| Compound | Symmetry | Case | Functional | Remark | Result |
|---|---|---|---|---|---|
| monoclinic AlInMgO4 | P2/m | - | ML-r²SCAN and HSE06 | - | static dielectric constant 10 |
| Ra(OH)Cl·2H2O | P4/nmm | - | ML-r²SCAN+rVV10 | - | conduction-band effective mass 0.4 m_e |
| In4Cu3Sn3Ir6Rh3 | P3m1 | - | ML-r²SCAN | - | ΔEf -0.2 eV/atom |
| LiSrSb | P63/mmc | (10-12) surface, from the bulk band edges | ML-HSE | - | IP 3.6 eV |
| trigonal BrH3Sr2 | P-3m1 | (10-10) slab | ML-r²SCAN+rVV10 | - | IP 4.6 eV |
| amorphous Al57La25Co14Sr4 oxynitride with 12% N | - | - | ML-r²SCAN+rVV10 | a learned potential made the glass | tensile modulus 106 GPa |
| tetragonal Cu2Pd5Si | P4/mmm | (102) slab | ML-r²SCAN | - | vacuum work function 4.8 eV |
| bcc Cr (110) grown on orthorhombic YBO3 (100) | - | - | ML-r²SCAN+rVV10 | this method failed a lab check | work of separation W_sep 1.6 J m⁻² |
| Ti2CrGa | Cm | - | ML-r²SCAN | - | ΔEf -0.2 eV/atom |
| orthorhombic ErKTe3Zn | Cmcm | - | ML-r²SCAN | - | ΔEf -1.3 eV/atom |
| orthorhombic Ba3O15WZn9 | Pbcm | - | ML-HSE | - | estimated bandgap energy 3.5 eV |
| orthorhombic CuGaNb | Amm2 | - | ML-r²SCAN | - | estimated bandgap energy 0.0 eV |
| I4/mmm TiH2(101) on P-4m2 HgCdTe2(100) [zincblende (110)] | - | - | ML-r²SCAN+rVV10 | this method failed a lab check | work of separation W_sep 0.8 J m⁻² |
| rhombohedral silver aluminium oxide | R-3m | silicon dopant on an aluminum site | ML-r²SCAN with HSE06 band edges | further charges may be stable | (0/+1) thermodynamic transition level above the valence band edge 2.7 eV |
| β-(Al0.625Ga0.375)2O3/β-Al0.75In0.5Ga0.75O3 heterostructure, strained to β-Ga2O3 (010) | - | - | an ML model of a dielectric-dependent hybrid + spin-orbit coupling | this method failed a lab check | valence-band offset (β-Al1.25Ga0.75O3 minus β-Al0.75In0.5Ga0.75O3) -0.1 eV |
| trigonal Cl6Mg2Sn | P-31m | - | ML-r²SCAN+rVV10 | - | estimated bandgap energy 3.8 eV |
| TiRu on ZnO(000-1) | - | - | ML-r²SCAN | - | γ_int -1.0 J m⁻² |
| K2Se3 | Cmc21 | (110) surface | ML-r²SCAN+rVV10 | - | IP 4.3 eV |
| orthorhombic Ge3SiTe4 | Pmn21 | - | ML-HSE | - | estimated bandgap energy 0.5 eV |
| Sr3La9Mg4Cu2 | P-42m | - | ML-r²SCAN | - | plasma energy 1.8 eV |
| tetragonal As2InLi3 | I-42d | (001) slab | ML-r²SCAN | - | IP 4.0 eV |
| LaAl0.5Sc0.5O3/Sr0.5Pb0.5Zr0.25Sn0.75O3 heterostructure, strained to PbTiO3 (001) | - | - | an ML model of a dielectric-dependent hybrid + spin-orbit coupling | this method failed a lab check | conduction-band offset (Sr0.5Pb0.5Zr0.25Sn0.75O3 minus LaAl0.5Sc0.5O3) -1.5 eV |
| BaTi2O5 | Cmcm | - | ML-r²SCAN, without spin-orbit coupling, over all directions | - | conduction-band effective mass 1.7 m_e |
| orthorhombic CoFe2HfIr7Ta | Pnma | - | ML-r²SCAN | - | ΔEf -0.5 eV/atom |
| rhombohedral Na2SeZr2 | R-3m | - | ML-GGA-PBEsol | - | estimated bandgap energy 0.0 eV |
| rhombohedral Mg5Ni6PtY6 | R3 | - | ML-r²SCAN | - | ΔEf -0.4 eV/atom |
| Y0.37Ta0.34Si0.29O1.985 glass | - | - | ML-r²SCAN | a learned potential made the glass | estimated band gap Eg including band-tail states 4.0 eV |
| orthorhombic CaF5Sb | Cmcm | - | ML-r²SCAN+rVV10 | - | conduction-band effective mass 1.0 m_e |
| M-terbium orthotantalate | - | nickel dopant on a tantalum site, in the growth that favours it most | ML-r²SCAN with HSE06 band edges | further charges may be stable | formation energy with the Fermi level at midgap 1.0 eV |
| monoclinic AgGaPd4 | C2/m | - | ML-r²SCAN | - | bulk elastic modulus 157 GPa |
| double-layer Sb2Te2S | - | - | ML-r²SCAN+rVV10 | this method failed a lab check | ideal work of separation 0.31 J m⁻² |
| cubic C16CrTa8Zr7 | F-43m | - | ML-r²SCAN | - | ΔEf -0.8 eV/atom |